These calculated values have been blurred a little, so none is exact.

In the case of hexagonal GaN(0001)A deposited on trigonal Tm2O2S(0001) (remark: 4f levels left out), the band offset VBM(GaN) − VBM(Tm2O2S) from approximate r²SCAN+rVV10 with HSE06 band edges is 0.24 eV.
The band offset VBM(AgBr) − VBM(GeS2) for cubic AgBr(111) deposited on monoclinic GeS2(001), according to approximate r²SCAN+rVV10 with HSE06 band edges, is 2.38 eV.
Using approximate r²SCAN+rVV10 with HSE06 band edges, we find that the band offset VBM(RbAlF4) − VBM(GaN) for tetragonal RbAlF4(100) deposited on hexagonal GaN(10-10) is about -3.37 eV.
As for F-43m SiC(110) on P21/m PbTi3O7(100), the band offset VBM(SiC) − VBM(PbTi3O7) with approximate r²SCAN+rVV10 with HSE06 band edges comes out at about 0.97 eV.
The approximate r²SCAN+rVV10 with HSE06 band edges result for the band offset VBM(Cs2TeBr6) − VBM(SnS) of cubic Cs2TeBr6(111) deposited on orthorhombic SnS(100) is -1.9 eV.
Using approximate r²SCAN+rVV10 with HSE06 band edges, we find that the band offset VBM(CdS) − VBM(CdSe) for hexagonal CdS(10-10) deposited on hexagonal CdSe(10-10) is -0.7 eV.
For cubic NaCl(110) deposited on orthorhombic HfGeTe4(010), the approximate r²SCAN+rVV10 with HSE06 band edges band offset VBM(NaCl) − VBM(HfGeTe4) is about -2.97 eV.
With exchange and correlation described by approximate r²SCAN+rVV10 with HSE06 band edges, the band offset VBM(Al2O3) − VBM(Li2S) for rhombohedral Al2O3(0001) deposited on cubic Li2S(111) is about -0.96 eV.
Approximate r²SCAN+rVV10 with HSE06 band edges band offset VBM(GaP) − VBM(BiVO4) for cubic GaP(110) deposited on orthorhombic BiVO4(010): about 2.91 eV.
The approximate r²SCAN+rVV10 with HSE06 band edges result for the band offset VBM(Bi2O2Se) − VBM(Zn2SnO4) of tetragonal Bi2O2Se(101) deposited on orthorhombic Zn2SnO4(001) [spinel (100)] is about 1.22 eV.
Turning to cubic ZnS(110) deposited on cubic BaS(100), the approximate r²SCAN+rVV10 with HSE06 band edges band offset VBM(ZnS) − VBM(BaS) amounts to -0.08 eV.
What does approximate r²SCAN+rVV10 with HSE06 band edges give for the band offset VBM(MgBr2) − VBM(CaO) of P-3m1 MgBr2(0001) on Fm-3m CaO(100)? about -3.17 eV.
In the approximate r²SCAN+rVV10 with HSE06 band edges description of Cmc21 Gd3GaO6(110) on P42/nmc ZrO2(100) (remark: 4f levels left out), the band offset VBM(Gd3GaO6) − VBM(ZrO2) is about 0.86 eV.
